Rough figures, taken from calculations and perturbed at random.

Note on the Sc_{Zr}–C_{O} complex in monoclinic ZrO2 (remark: C_O–Sc_Zr(+3) has rearranged away from the named sites): transition level below conduction band (+3/+1) with approximate HSE is about 1.8 eV.
Checked the approximate r2SCAN+rVV10 with HSE06 band edges conduction offset (film less substrate) for I-42d SiO2(101) on R-3c Fe2O3(0001) and got about 2.99 eV.
Applied to a tin disulfide/In2Se3-oct van der Waals heterostructure (remark: this method failed a lab check: barrier for holes), approximate r2SCAN+rVV10 with HSE06 band edges gives the hole barrier from the lower sheet into the upper as 0.46 eV.
For the metastable transition level below conduction band (0/-1) of the V_{O}–C_{O} complex in o-HfO2 (Pca2_1, no. 29), approximate HSE yields 1.9 eV.
With exchange and correlation described by approximate HSE, the metastable transition level below conduction band (0/-1) for the O_{i}–Ge_{Ga} complex in monoclinic Ga2O3 is 2.0 eV.
For reference, the approximate HSE transition level above valence band (+1/0) for the V_{O}–Y_{Zr} complex in monoclinic ZrO2 is about 3.52 eV.
This section concerns AlAs0.3125P0.5Sb0.1875/In0.5Ga0.5P on GaAs(001), whose hole barrier from the first layer into the second in approximate HSE06 + spin-orbit coupling is about 0.09 eV.
We report the approximate r2SCAN+rVV10 work of separation for I23 Bi12GeO20(110) on R-3m KNdTe2(10-14) as about 0.23 J/m².
At the approximate r²SCAN level, the shift of the band offsets (Ge less Si) for Pb in place of Ge or Si at the interface of Ge on Si(001) (1.69×10¹⁴ per cm²) is about -0.02 eV.
Using approximate HSE, we find that the binding energy (positive if they attract) (between neutral defects) for the Li_{i}–V_{Hf} complex in monoclinic HfO2 (remark: the host may rearrange around v_Hf–Li_i(0); the host may rearrange around v_Hf(0)) is 5.99 eV.
Turning to In substituting for Si on the film side of the interface between Si and amorphous Ti0.50Si0.50 (sample 19, site 1, coordinated by 3 Ti and 2 Si), the approximate r2SCAN (VASP, relaxed) segregation energy from the bulk amounts to about -1.80 eV.
The segregation energy from the bulk that approximate r2SCAN (VASP, relaxed, k points: 4) assigns to As for Si in plane 2 (site 1, with 4 Si as neighbours) at a contact of amorphous Ni0.50Si0.50 on Si, sample 3 is -0.81 eV.
Question: For S substituting for Si in plane 2 (site 4, 4 Si neighbors) at the a-Ti0.33Si0.67/Si interface, sample 4, what is the shift of the electron barrier in approximate r2SCAN (VASP, relaxed)? Answer: about -0.42 eV.
